None of the values below was calculated or measured; each is a machine-learned estimate of what the named method would yield. Some random noise has been added.

As for a single Sc adatom and one Pt atom in place of a host W atom on neighbouring sites in monolayer WSe2, the neutral complex binding energy with ML-estimated HSE06 comes out at 3.8 eV.
In the ML-estimated HSE06 description of bulk 2H-WSe2 with an interstitial C atom sitting right next to a single Hf interstitial (remark: all defects neutral), the defect-defect binding energy is about 2.16 eV.
Modelling the first-neighbour pair formed by S substituting for P and an empty P lattice site in GaP (F-43m) with ML-estimated HSE06, one finds that the defect binding energy (pair and separate parts all uncharged, positive means bound) is 0.9 eV.
With ML-estimated HSE06, the pair stabilization energy (energy saved by combining two neutral defects into a neutral complex) for the 1NN complex of the Br_N substitutional defect with an extra Fe atom between lattice sites in GaN is about 0.01 eV.
Within the ML-estimated HSE06 approximation, the binding energy (separated minus paired, all defects neutral) for the first-neighbour pair formed by a single Se atom replacing O and the Ni_Al substitutional defect in LaAlO3 (R-3c) takes the value 0.8 eV.
The ML-estimated HSE06 prediction for the neutral-pair binding energy (positive when the pair is more stable than its separate neutral parts) of CaF2 with Re on the Ca sublattice sitting right next to the Ca monovacancy is 7.5 eV.
The binding energy (separated minus paired, all defects neutral) for the Ti interstitial directly beside an extra Ni atom between lattice sites in ZnS (F-43m), according to ML-estimated HSE06, is 1.6 eV.
